Estimated by a model fitted to DFT

Compound	Symmetry	System	Functional	Remark	Result
2H-WSe2	P63/mmc	nearest-neighbour pair of an extra H atom between lattice sites and a single Zr atom replacing W	ML-predicted HSE06	shallow levels aren't counted	E(0/-1) − E_VBM 0.13 eV
4H-SiC	-	F_C-Li_Si complex	estimated HSE06	shallow levels aren't counted	+1/0 level relative to the VBM 0.99 eV
hexagonal La2O3	-	complex of a C atom occupying a La site and Re on the La site	ML-HSE06	shallow levels aren't counted	+3/+2 level, VBM-referenced 3.23 eV
diamond	-	Si_C-Sn_C pair	surrogate HSE06	shallow levels aren't counted	transition level for +2/+1 relative to the VBM 0.2 eV
zinc-blende ZnS	-	C-on-Zn substitution paired with an extra C atom between lattice sites at nearest-neighbour distance	ML-estimated HSE06	shallow levels aren't counted	transition level for +2/0 relative to the VBM 1.25 eV
rutile GeO2	P42/mnm	Sb occupying one Ge site adjacent to a single S atom replacing O	estimated HSE06	shallow levels aren't counted	+5/+3 ionization level above the VBM 0.21 eV
bulk 2H-MoS2	-	Al on Mo's site next to Br on S's site	estimated HSE06	shallow levels aren't counted	location of ε(0/-1) above the valence band edge 0.09 eV
alpha-Al2O3	R-3c	Be_Al-Ge_Al pair	ML-predicted HSE06	shallow levels aren't counted	-2/-4 thermodynamic level (from VBM) 8.09 eV
w-AlN	-	complex of substitutional niobium on the aluminum sublattice and sulfur replacing a nitrogen atom	ML-estimated HSE06	shallow levels aren't counted	transition level above valence band (+3/+2) 2.16 eV
α-quartz SiO2	P3221	substitutional S on the O site with a single Cu atom replacing Si as its nearest neighbour	ML-estimated HSE06	shallow levels aren't counted	thermodynamic charge transition level (-1/-2) from the valence band 5.37 eV
rutile TiO2	-	complex of B on the Ti site and a Nb atom occupying a Ti site	estimated HSE06	shallow levels aren't counted	position of the 0/-1 level above the VBM 3.16 eV
β-Ga2O3	-	Mo-on-Ga substitution as a nearest neighbour of the V_O defect	ML-HSE06	shallow levels aren't counted	+2/+1 level relative to the VBM 2.34 eV